Neural-network predictions for known or invented materials (not calculations)

La2V4Sb5 (space group Cm); ML-r2SCAN; cohesive energy Ec including the spin-orbit interaction: 4.13 eV/atom
PtIr2(NH3)10Cl10 (space group C2/m); ML-r²SCAN+rVV10; predicted smallest direct band-gap energy Eg,dir: 0.85 eV
PdInSi (space group P4mm); ML-PBEsol; N(EF): 0.305 per eV per atom
MgScV4SiN4 (space group Pm); ML-r2SCAN; magnetic moment: 0.000 μ_B/atom
tetragonal NbP(001) grown on hexagonal PtSb(10-10); ML-r²SCAN+rVV10; work function difference (NbP minus PtSb): -0.45 eV
BaBi2PtO5 (space group P4/mbm); ML-r2SCAN; energy difference between the first and second conduction bands: 0.61 eV
Tl2SrBr8 (space group C2/m); ML-r²SCAN+rVV10; predicted lowest direct bandgap including spin-orbit interaction: 1.74 eV
K2Mg2Tl3GaF14 (space group P3); ML-r2SCAN; predicted smallest direct band-gap energy Eg,dir: 3.77 eV